Surrogate-model predictions

Ba(110) on top of orthorhombic perovskite-structured LaInO$_{3}$(100) by estimated r2SCAN+rVV10 (remark: this method failed a lab check: a work of adhesion's change between two substrates) → work of separation 1.8 J m⁻²
Pm-3n Nb3Sn(100) on F-43m GaAs(110) by estimated r2SCAN+rVV10 (remark: this method failed a lab check: work of separation) → work of separation 2.2 J m⁻²
Cmc2$_{1}$ Al$_{4}$CO$_{4}$(110)/P4$_{2}$/mnm GeO$_{2}$(101) interface by estimated r2SCAN+rVV10 → work of separation 1.7 J m⁻²
I$\bar{4}$2d CuInSe$_{2}$(110)/Fm$\bar{3}$m CaSe(100) interface by estimated r2SCAN+rVV10 → work of separation 0.3 J m⁻²
R32 Ni3Se2(10-11) on Pm-3m BaZrO3(100) by estimated r2SCAN+rVV10 (remark: this method failed a lab check: work of separation) → work of separation 1 J m⁻²
P2$_{1}$/m NbSe$_{3}$(001)/Fd$\bar{3}$m Gd$_{2}$Ti$_{2}$O$_{7}$(110) interface by estimated r2SCAN+rVV10 (remark: this method failed a lab check: work of separation) → work of separation 0.4 J m⁻²
Im-3m Li(110) on R-3m ScAlCO(01-12) by estimated r2SCAN+rVV10 (remark: this method failed a lab check: work of separation) → work of separation 1.1 J m⁻²
Be(0001) on WB(112) (α-MoB structure) by estimated r2SCAN+rVV10 (remark: this method has passed no lab check, and failed one on pairs that react) → work of separation 3.5 J m⁻²
I4/mmm Ca$_{4}$As$_{2}$O(001)/P4/nmm PrOBr(001) interface by estimated r2SCAN+rVV10 → work of separation 0.3 J m⁻²
C2/m Ni$_{3}$Sn$_{4}$(001)/P4$_{2}$/mnm RuO$_{2}$(110) interface by estimated r2SCAN+rVV10 → work of separation 1.9 J m⁻²
I4/mmm NbGa$_{3}$(112)/P6$_{3}$mc ZnO(10$\bar{1}$0) interface by estimated r2SCAN+rVV10 (remark: this method failed a lab check: work of separation) → work of separation 1.6 J m⁻²
C2 Ni5Ge3(100) on Pnma Pt2Ge3(100) by estimated r2SCAN+rVV10 → work of separation 3.1 J m⁻²
F$\bar{4}$3m GaN(110)/Cc Cu$_{2}$SiSe$_{3}$(010) interface by estimated r2SCAN+rVV10 → work of separation 1.2 J m⁻²
I4/mcm Ir3Si(001) on F-43m ZnSe(110) by estimated r2SCAN+rVV10 (remark: this method failed a lab check: work of separation) → work of separation 1.8 J m⁻²
I4/m Hf$_{5}$Te$_{4}$(110)/P6$_{3}$/mmc Tb(0001) interface by estimated r2SCAN+rVV10 → work of separation 1.9 J m⁻²
Fm$\bar{3}$m Rb$_{2}$Se(111)/P$\bar{3}$m1 Ge$_{2}$Sb$_{2}$Te$_{5}$(0001) interface by estimated r2SCAN+rVV10 → work of separation 0.2 J m⁻²
I4$_{1}$md NbAs(001)/Pnma Ni$_{2}$Si(100) interface by estimated r2SCAN+rVV10 → work of separation 4.5 J m⁻²
HfSi2(001) deposited on Ag2BaSnSe4(001) by estimated r2SCAN+rVV10 (remark: this method failed a lab check: work of separation) → work of separation 1.2 J m⁻²
Fm-3m HfN(100) on P42/mnm TiO2(100) by estimated r2SCAN+rVV10 (remark: this method failed a lab check: work of separation) → work of separation 2 J m⁻²
Im$\bar{3}$m Nb(110)/Cmcm BaCu$_{4}$S$_{3}$(021) interface by estimated r2SCAN+rVV10 (remark: this method failed a lab check: work of separation) → work of separation 2.7 J m⁻²
Fddd TiGe$_{2}$(010)/P4$_{2}$/mnm IrO$_{2}$(100) interface by estimated r2SCAN+rVV10 → work of separation 3.8 J m⁻²
Fm$\bar{3}$m LaSb(100)/Fd$\bar{3}$m YRh$_{2}$(111) interface by estimated r2SCAN+rVV10 → work of separation 2 J m⁻²
I-42d CuInTe2(001) on P63/mmc BaAgP(10-10) by estimated r2SCAN+rVV10 → work of separation 1.1 J m⁻²
P$\bar{3}$m1 Ta$_{2}$C(01$\bar{1}$1)/Pnma TiSi(001) interface by estimated r2SCAN+rVV10 → work of separation 3.1 J m⁻²
Fm$\bar{3}$m ErSb(100)/I4$_{1}$/amd Sn(100) interface by estimated r2SCAN+rVV10 → work of separation 1 J m⁻²
Nb(110) on top of scheelite-structured BaWO$_{4}$(001) by estimated r2SCAN+rVV10 (remark: this method failed a lab check: a work of adhesion's change between two substrates) → work of separation 1.5 J m⁻²
Fm$\bar{3}$m La(110)/Cmcm YSi(001) interface by estimated r2SCAN+rVV10 → work of separation 2.1 J m⁻²
R$\bar{3}$m Bi$_{2}$GeTe$_{4}$(0001)/R$\bar{3}$m MgAl$_{2}$Se$_{4}$(0001) interface by estimated r2SCAN+rVV10 → work of separation 0.2 J m⁻²
I4/mmm Gd$_{2}$BiO$_{2}$(001)/I$\bar{4}$ ZnGa$_{2}$Te$_{4}$(100) interface by estimated r2SCAN+rVV10 (remark: this method failed a lab check: work of separation) → work of separation 1.6 J m⁻²
I4/mmm SrGa4(101) on P-3m1 Ti2O(10-10) by estimated r2SCAN+rVV10 → work of separation 3.4 J m⁻²
P6$_{3}$22 Ni$_{3}$N(10$\bar{1}$1)/P$\bar{6}$2m TaN(10$\bar{1}$0) interface by estimated r2SCAN+rVV10 → work of separation 4.5 J m⁻²
Cr(110) on top of fluorite-structured BaF$_{2}$(110) by estimated r2SCAN+rVV10 (remark: this method failed a lab check: a work of adhesion's change between two substrates) → work of separation 0.6 J m⁻²